A fitted model's guesses for possibly hypothetical materials.

We ran ML-r²SCAN on La2Au6Sn (P-3m1) and found that its plasma energy ħω_p is 4.11 eV. When ScCrSb₄ (Cm) is calculated with ML-r²SCAN, the plasma energy ħω_p is 2.48 eV. When RuIn₂ (I4/mcm) is calculated with ML-r2SCAN, from the Fermi surface, the average plasma frequency is 4.62 eV. We ran ML-r²SCAN on Ag3Au4Ge (I4/mmm) and found that its plasma energy ħω_p is 6.14 eV. We ran ML-r²SCAN on SrCa₄Ta₂Nb₅Pd₃ (P4/m) and found that its unscreened plasma frequency ω_p from the r²SCAN functional is 2.66 eV. We ran ML-r²SCAN on Ba₂Pt₃Sb (Pmm2) and found that its plasma energy ħω_p is 3.22 eV. We ran ML-r²SCAN on Ca2Fe6SiB (R-3m) and found that its plasma energy ħω_p is 2.11 eV. When S₂Pt₂Cu (P4₂/mnm) is calculated with ML-r²SCAN, the plasma energy ħω_p is 2.96 eV. When SrCa7Mn5Ti3O23 (P1) is calculated with ML-r2SCAN+U, the plasma energy ħω_p is 1.51 eV. We ran ML-r²SCAN on Hf₄AuC₂Ta (P-6m2) and found that its plasma energy ħω_p is 3.57 eV. When Y₂Ni₂Sn (P4/mbm) is calculated with ML-r²SCAN, the plasma energy ħω_p is 4.09 eV. We ran ML-r²SCAN on Mn₅Co₉Sb₆₀Pd₆ (Pbcn) and found that its plasma energy ħω_p is 1.65 eV.